Estimated by a model fitted to DFT

AgYTe2(100) (P-42_1m) on an aluminum fluoride (10-14) (R-3c) substrate
functional: estimated r2SCAN+rVV10
separation work: 0.93 J/m^2

Im-3m Fe(110) on Pm-3m TiIr3(110)
functional: estimated r2SCAN+rVV10
separation work: 5.09 J/m^2

Pm-3m LaPb3(110) on Pm-3n Mo3Si(110)
functional: estimated r2SCAN+rVV10
separation work: 2.99 J/m^2

P63mc KSnAs(10-10) on P4/nmm PbClF(001)
functional: estimated r2SCAN+rVV10
separation work: 0.37 J/m^2

silicon(100) (Fd-3m) on a zinc tin phosphide (110) (I-42d) substrate
functional: estimated r2SCAN+rVV10
separation work: 1.74 J/m^2

ruthenium diboride (100) (Pmmn) on a Pd5B2(100) (C2/c) substrate
functional: estimated r2SCAN+rVV10
separation work: 3.41 J/m^2

barium hexafluoronickelate(IV) (11-20) (R-3m) on a beryllium oxide (11-20) (P6_3mc) substrate
functional: estimated r2SCAN+rVV10
separation work: 0.54 J/m^2

Bi2In4S9(001) (P2_1/m) on a BiAlO3(11-20) (R3c) substrate
functional: estimated r2SCAN+rVV10
separation work: 0.96 J/m^2

manganese antimonide (10-11) (P6_3/mmc) on a beryllium telluride (110) (F-43m) substrate
functional: estimated r2SCAN+rVV10
remark: this method failed a lab check: work of separation
separation work: 0.75 J/m^2

V3Sb(111) (Pm-3n) on an InSiTe3(0001) (P-31m) substrate
functional: estimated r2SCAN+rVV10
remark: this method failed a lab check: work of separation
separation work: 2.49 J/m^2

dinickel germanide (001) (Pnma) on an iridium monosilicide (101) (Pnma) substrate
functional: estimated r2SCAN+rVV10
separation work: 3.61 J/m^2

dinickel silicide (101) (Pnma) on a Li2PdO2(011) (Immm) substrate
functional: estimated r2SCAN+rVV10
remark: this method failed a lab check: work of separation
separation work: 1.11 J/m^2

tantalum nitride (100) (Fm-3m) on a barium selenide (100) (Fm-3m) substrate
functional: estimated r2SCAN+rVV10
remark: this method failed a lab check: work of separation
separation work: 0.76 J/m^2

I4/mcm CuAl2(101) on R-3m Bi(0001)
functional: estimated r2SCAN+rVV10
separation work: 0.79 J/m^2

calcium magnesium nitride (0001) (P-3m1) on a magnesium germanium arsenide (001) (I-42d) substrate
functional: estimated r2SCAN+rVV10
separation work: 0.92 J/m^2

MnIr(110) (P4/mmm) on an yttrium disilicide (001) (I4_1/amd) substrate
functional: estimated r2SCAN+rVV10
separation work: 3.87 J/m^2

LaPd3(110) (Pm-3m) on a Ti8C5(01-15) (R-3m) substrate
functional: estimated r2SCAN+rVV10
separation work: 3.47 J/m^2

tantalum(110) (Im-3m) on a titanium aluminide (101) (P4/mmm) substrate
functional: estimated r2SCAN+rVV10
separation work: 4.21 J/m^2

tetraindium triselenide (010) (Pnnm) on an InGaAs2(100) (P-4m2) [zincblende (110)] substrate
functional: estimated r2SCAN+rVV10
separation work: 0.5 J/m^2

zirconium(10-10) (P6_3/mmc) on a lanthanum dihydride (111) (Fm-3m) substrate
functional: estimated r2SCAN+rVV10
separation work: 2.04 J/m^2

lead(110) (Fm-3m) on a technetium(0001) (P6_3/mmc) substrate
functional: estimated r2SCAN+rVV10
separation work: 2.32 J/m^2

Ti3O(0001) (P-31c) on a NdHg(111) (Pm-3m) substrate
functional: estimated r2SCAN+rVV10
separation work: 3.03 J/m^2

ZrIr3(100) (Pm-3m) on a LaRu2(111) (Fd-3m) substrate
functional: estimated r2SCAN+rVV10
separation work: 3.87 J/m^2

CuAu3(111) (Pm-3m) on a Ti3InN(111) (Pm-3m) substrate
functional: estimated r2SCAN+rVV10
separation work: 3.57 J/m^2

Pm-3m ErMg(111) on Cmcm ZrSi(010)
functional: estimated r2SCAN+rVV10
separation work: 2.57 J/m^2

TiPtGe(110) (F-43m) on a barium magnesium fluoride (010) (Cmc2_1) substrate
functional: estimated r2SCAN+rVV10
separation work: 1.15 J/m^2

dinickel germanide (100) (Pnma) on a Pt3Ge2(101) (Pnma) substrate
functional: estimated r2SCAN+rVV10
separation work: 2.36 J/m^2

Pm-3m CsBr(110) on I4/mmm Tb2O2Te(103)
functional: estimated r2SCAN+rVV10
separation work: 0.43 J/m^2

titanium carbide (110) covered by lead(001)
functional: estimated r2SCAN+rVV10
remark: this method has passed no lab check, and failed one on pairs that react
ideal work of separation (W_sep): 1.91 J/m^2

tungsten monoboride (112) (I4_1/amd) on a Co2FeAl(110) (Fm-3m) substrate
functional: estimated r2SCAN+rVV10
separation work: 4.12 J/m^2

P4/mmm FePt(100) on Fm-3m Ag(111)
functional: estimated r2SCAN+rVV10
separation work: 2.58 J/m^2

yttrium disilicide (103) (I4_1/amd) on a sodium(110) (Im-3m) substrate
functional: estimated r2SCAN+rVV10
separation work: 1.02 J/m^2